compound & symmetry & case & theory & remark & result \\
\hline
W3Cu on amorphous SiO2 & - & - & ML-DFT (r2SCAN) & a learned potential made the glass & unrelaxed work of separation 1.3 J/m² \\
film of triclinic HfZrO4(110) [baddeleyite (110)] on CaCl2(100) & - & - & ML-r²SCAN+rVV10 & this method failed a lab check & work of separation 0.8 J/m² \\
Bi2IF5 & F222 & - & ML-DD-r²SCANH with spin-orbit coupling & - & predicted band gap 4.0 eV \\
PrAl2In4 & Pnma & (100) facet & ML-DFT (r2SCAN) & - & work function 3.9 eV \\
La7GdFe8O24 & R-3c & - & ML-hybrid DFT (HSE06) & - & predicted band gap 3.5 eV \\
CaSn & Cmcm & (112) facet & ML-DFT (r2SCAN) & - & adsorption energy of H by r2SCAN -0.3 eV \\
Na3SbO3 & I-43m & Mn on Sb's site & ML-hybrid DFT (HSE06) & further charges may be stable & transition level above valence band (+1/0) 0.7 eV \\
amorphous niobium lead oxide (Nb0.64Pb0.36O1.96) & - & - & ML-r²SCAN+rVV10 & a learned potential made the glass & Young's modulus 47 GPa \\
hafnium in copper at 700 K & - & - & ML-DFT (r2SCAN) & - & free energy of segregation to grain boundaries -0.8 eV \\
Cu2PdSiTe3Se & Cm & - & ML-GW (G0W0@HSE06) & - & predicted band gap 0.4 eV \\
Mg2TeO & R3m & - & ML-DFT (r2SCAN) & - & mean lattice thermal conductivity with one isotope of each element at 300 K by the Boltzmann equation in r2SCAN 8 W/(m K) \\
Cd3Sr on amorphous HfO2 & - & - & ML-DFT (r2SCAN) & a learned potential made the glass; this method failed a lab check & effective work function 3.3 eV \\
Sr2AuP & P21/m & (10-2) facet, from the bulk band edges & ML-r²SCAN+rVV10 & - & ionization potential 3.1 eV \\
amorphous Se-S-Ga-Si (37 at.% S, 9 at.% Ga and 8 at.% Si, balance Se) & - & - & ML-hybrid DFT (HSE06) & a learned potential made the glass & predicted gap without tail states 2.3 eV \\
Mn4Nb2O9 & P-3c1 & - & ML-DFT (r2SCAN) & - & predicted band gap 1.8 eV \\
TiNiGa/CdS(0001) interface & - & - & ML-DFT (r2SCAN) & - & interface energy -0.1 J/m² \\
LaMgIn4O8 & R3m & neutral Mg vacancy, Mg-rich & ML-DFT (r2SCAN) & - & formation energy 3.1 eV \\
Ca4SiN4 & P21/c & (011) facet & ML-DFT (r2SCAN) & - & adsorption energy of COOH by r2SCAN -2.0 eV \\
Dy3TiGe & Fmmm & (115) facet & ML-DFT (r2SCAN) & - & work function 3.3 eV \\
Li2ZnNb4O12 & Pnna & - & ML-hybrid DFT (HSE06) & - & predicted band gap 4.4 eV \\
Sc5Fe2Ag & P-42m & (001) facet & ML-DFT (r2SCAN) & - & surface energy 1.1 J/m² \\
Sr2Cd2P3 & C2/m & v_P & ML-r²SCAN with HSE06 band edges & further charges may be stable & transition level above valence band (+1/0) 0.8 eV \\
interface of ZnS1−xTex (x = 0.8125) with AlAs on GaSb(110) & - & - & ML-HSE06 + SOC & this method failed a lab check & electron barrier from the first layer into the second -0.3 eV \\
amorphous Si86Ta14 oxynitride with 26% N & - & - & ML-DFT (r2SCAN) & a learned potential made the glass & formation energy -2.3 eV/atom \\
Zr5WO13 & C2 & - & ML-hybrid DFT (HSE06) & - & electronic permittivity 4.7 \\
Ca2Zr9InCuGe3 & Cm & - & ML-DFT (r2SCAN) & - & formation energy -0.4 eV per atom \\
NbMoSe & P4/nmm & - & ML-rev-vdW-DF2 & - & formation energy -0.4 eV per atom \\
CrTaO4 & I41md & - & ML-r²SCAN+U and HSE06 & - & electronic permittivity 5.0 \\
crystalline Tl3Zr on amorphous Al2O3 & - & - & ML-DFT (r2SCAN) & a learned potential made the glass & unrelaxed work of separation 1.0 J/m² \\
Ge5O9 & P1 & - & ML-hybrid DFT (HSE06) & - & electronic permittivity 3.5 \\
amorphous Co-P-Sn (38 at.% P and 10 at.% Sn, balance Co) & - & - & ML-DFT (r2SCAN) & a learned potential made the glass & formation energy -0.2 eV/atom \\
monolayer SnO on graphite & - & - & ML-r²SCAN+rVV10 & - & unrelaxed work of separation 0.2 J/m² \\